# Machine-learning estimates for possibly hypothetical materials

formula  space group  method  ρ_0λ along the best axis [×10⁻¹⁶ Ω m²]
MnIrPtAl  I-4m2  ML-r2SCAN meta-GGA  19.1